{"formula": "Al3O3N", "sg": "R-3m, #166", "case": "substitutional C impurity at the O site", "xc": "ML-r2SCAN with HSE06 band edges", "remark": "further charges may be stable", "ε(0/-) − E_v [eV]": 2.42}
{"formula": "Al2O3/crystalline TiW interface", "xc": "ML-r2SCAN", "remark": "a learned potential made the glass; this method failed a lab check", "effective metal work function [eV]": 4.06}
{"formula": "ordered Ga0.25Al0.75P", "sg": "Pmn2_1, #31", "case": "P vacancy", "xc": "ML-HSE06", "remark": "further charges may be stable", "ε(0/-) − E_v [eV]": 1.63}
{"formula": "melt-quenched amorphous Si0.39Y0.37Sr0.24O1.39N0.12", "xc": "an ML model of a learned potential", "specific mass [g/cm³]": 4.08}
{"formula": "BiSbTe3", "sg": "R-3m", "xc": "ML-r2SCAN", "hole mass [mₑ]": 0.202}
{"formula": "Mo(SO4)S", "sg": "P4/nmm, #129", "xc": "ML-r2SCAN", "m_e* [mₑ]": 1.02}
{"formula": "In0.3125Ga0.6875As0.125Sb0.875/CdS1−xSex (x = 0.8125) heterostructure grown on GaSb(110)", "xc": "ML-HSE06 + spin-orbit coupling", "remark": "this method failed a lab check", "valence band step from CdS0.1875Se0.8125 to In0.3125Ga0.6875As0.125Sb0.875 [eV]": 1.57}
{"formula": "ordered Sn0.75Ge0.25Se", "sg": "R3m, #160", "xc": "ML-r2SCAN+rVV10", "average linear thermal expansion coefficient at room temperature [10⁻⁶/K]": 12.9}
{"formula": "ScAu on AlGaN2(10-10)", "xc": "ML-r2SCAN with HSE06 band edges", "remark": "this method failed a lab check", "Schottky barrier height for electrons [eV]": 1.52}
{"formula": "monolayer WSSe (S side down) on Al(110)", "xc": "ML-r2SCAN+rVV10 with HSE06 band edges", "remark": "this method failed a lab check", "Schottky barrier height for electrons [eV]": 0.31}
{"formula": "HfO2/AuCa interface", "xc": "ML-r2SCAN", "remark": "a learned potential made the glass", "unrelaxed work of separation [J/m^2]": 2.30}
{"formula": "Sr3(BO3)P", "sg": "P-4m2, #115", "xc": "ML-HSE06", "predicted bandgap [eV]": 2.60}
{"formula": "Pt3Sn(111) in contact with ilmenite-structured ZnTiO3(10−14)", "xc": "ML-r2SCAN+rVV10 with HSE06 band edges", "Schottky barrier height for electrons [eV]": 1.74}
{"formula": "melt-quenched amorphous Zn25Ga23Te52 (at.%)", "xc": "ML-r2SCAN+rVV10", "remark": "a learned potential made the glass", "formation energy E_f [eV atom⁻¹]": -0.37}
{"formula": "amorphous Mg53Hf47 oxynitride with 26% N", "xc": "ML-r2SCAN+rVV10", "remark": "a learned potential made the glass", "gravimetric density [g/cm³]": 6.84}
{"formula": "BaLa4Lu2O10", "sg": "P-6, #174", "xc": "ML-r2SCAN", "formation energy from the elements [eV atom⁻¹]": -3.62}
{"formula": "melt-quenched amorphous HfO2–SiO2 (86 mol% HfO2, 14 mol% SiO2)", "xc": "ML-r2SCAN+rVV10", "remark": "a learned potential made the glass", "formation energy E_f [eV atom⁻¹]": -3.62}
{"formula": "melt-quenched amorphous Ag7Ge29Te64 (at.%)", "xc": "ML-r2SCAN+rVV10", "remark": "a learned potential made the glass", "E-modulus [GPa]": 25.9}
{"formula": "a-Fe40Co30Zr23Hf7 (at.%)", "xc": "ML-r2SCAN", "remark": "a learned potential made the glass", "gravimetric density [g/cm³]": 8.35}
{"formula": "Cu4MgO3", "sg": "P21/m", "xc": "ML-PBEsol", "shear modulus μ [GPa]": 25.5}
{"formula": "AuS2", "sg": "C2/m, #12", "xc": "ML-PBEsol", "ρ(300 K) [μΩ·cm]": 42.7}
{"formula": "Nb", "case": "dilute solid solution of zirconium", "xc": "ML-r2SCAN", "enthalpy of solution from the pure element [eV]": 0.41}
{"formula": "SrAl2As2O7", "sg": "R-3c, #167", "case": "substitutional F impurity at the O site", "xc": "ML-r2SCAN with HSE06 band edges", "remark": "further charges may be stable", "ε(0/-) − E_v [eV]": 3.69}
{"formula": "Ba3NiCu", "sg": "P2_1/m, #11", "case": "(100) surface", "xc": "ML-r2SCAN", "work function Φ [eV]": 2.33}
{"formula": "AgNbO3/KTaO3 heterostructure grown on SrSnO3(001)", "xc": "an ML model of a dielectric-dependent hybrid + spin-orbit coupling", "remark": "this method failed a lab check", "conduction band step from AgNbO3 to KTaO3 [eV]": 0.65}
{"formula": "Ti9Al2GaTe10", "sg": "P-31m, #162", "xc": "ML-HSE06", "predicted bandgap [eV]": 0.00}
{"formula": "Sr3ZnPtO6", "sg": "R-3c, #167", "xc": "ML-r2SCAN", "predicted bandgap [eV]": 3.16}
{"formula": "Hf2ON2", "sg": "I4/mmm, #139", "case": "interstitial H, in the growth that favours it most", "xc": "ML-r2SCAN with HSE06 band edges", "remark": "further charges may be stable", "E_form (E_F at midgap) [eV]": 1.12}
{"formula": "TlAc16Sc15O48", "sg": "R3, #146", "xc": "ML-r2SCAN", "formation energy from the elements [eV atom⁻¹]": -3.69}
{"formula": "Na2SrThF8", "sg": "P-1", "xc": "ML-r2SCAN", "formation energy from the elements [eV atom⁻¹]": -3.86}
{"formula": "Ca24Co2Cu3Tc6Mo", "sg": "Cm", "xc": "ML-r2SCAN", "predicted bandgap [eV]": 0.00}
{"formula": "HfO2/AlCu interface, interfacial oxygen 4.5 nm⁻²", "xc": "ML-r2SCAN", "remark": "a learned potential made the glass; this method failed a lab check", "effective metal work function [eV]": 3.74}